Approximate values from a learned model for known or invented materials (not calculations).

With ML-r2SCAN + SOC, we obtain for Ca6O8Sn (space group Fm-3m) a CB spin-splitting coefficient α of 0.0000 eV Å. Calculations on LiAgF6 (space group R-3) with ML-r2SCAN + SOC yield a CB spin-splitting coefficient α of 0.0000 eV Å. Calculations on Cl4I2Tl2Zr (space group C2/m) with ML-r2SCAN + SOC yield a CB spin-splitting coefficient α of 0.0000 eV Å. Calculations on BaO3S9SeW3 (space group P1) with ML-r2SCAN + SOC yield a CB spin-splitting coefficient α of 0.1227 eV Å. Calculations on Ga5HfInO14Y2 (space group C2/c) with ML-r2SCAN + SOC yield a CB spin-splitting coefficient α of 0.0000 eV Å. Calculations on K3SiPo3 (space group C2/c) with ML-r2SCAN + SOC yield a CB spin-splitting coefficient α of 0.0000 eV Å. With ML-r2SCAN + SOC, we obtain for CdO6PdSr3 (space group R-3c) a CB spin-splitting coefficient α of 0.0000 eV Å. With ML-r2SCAN + SOC, we obtain for As2F16Mo4N2S6 (space group P-1) a CB spin-splitting coefficient α of 0.0000 eV Å. Calculations on B2Li2Na2O5 (space group Cmcm) with ML-r2SCAN + SOC yield a CB spin-splitting coefficient α of 0.0000 eV Å. Calculations on F4HO3Rb (space group F23) with ML-r2SCAN + SOC yield a CB spin-splitting coefficient α of 0.0243 eV Å. With ML-r2SCAN + SOC, we obtain for CaCsF4Na (space group I4mm) a CB spin-splitting coefficient α of 0.0784 eV Å. Calculations on InSe3Y (space group Cmc2_1) with ML-r2SCAN + SOC yield a CB spin-splitting coefficient α of 0.1087 eV Å. With ML-r2SCAN + SOC, we obtain for sibirskite (BCaHO3) a CB spin-splitting coefficient α of 0.0000 eV Å. Calculations on AlO6PaV (space group P312) with ML-r2SCAN + SOC yield a CB spin-splitting coefficient α of 0.0883 eV Å. With ML-r2SCAN + SOC, we obtain for Si20Ge18F8Cl2N4O2 (space group P-1) a CB spin-splitting coefficient α of 0.0000 eV Å. With ML-r2SCAN + SOC, we obtain for LiS2SbSe (space group P2_1/m) a CB spin-splitting coefficient α of 0.0000 eV Å. Calculations on Li6NbO6Rb (space group R-3m) with ML-r2SCAN + SOC yield a CB spin-splitting coefficient α of 0.0000 eV Å. Calculations on C10H8Au2N2Sn (space group C2/c) with ML-r2SCAN + SOC yield a CB spin-splitting coefficient α of 0.0000 eV Å. With ML-r2SCAN + SOC, we obtain for Ag5AsS4 (space group P1) a CB spin-splitting coefficient α of 0.0903 eV Å. With ML-r2SCAN + SOC, we obtain for F6NaYZn (space group P-31c) a CB spin-splitting coefficient α of 0.0000 eV Å. With ML-r2SCAN + SOC, we obtain for C14H18ScO6 (space group P2_1/c) a CB spin-splitting coefficient α of 0.0000 eV Å. Calculations on Ge2HKO5 (space group C2/m) with ML-r2SCAN + SOC yield a CB spin-splitting coefficient α of 0.0000 eV Å. Calculations on CaGe22H20N6O10 (space group P-1) with ML-r2SCAN + SOC yield a CB spin-splitting coefficient α of 0.0000 eV Å. With ML-r2SCAN + SOC, we obtain for Ni2RhO3F (space group Fm-3m) a CB spin-splitting coefficient α of 0.0000 eV Å.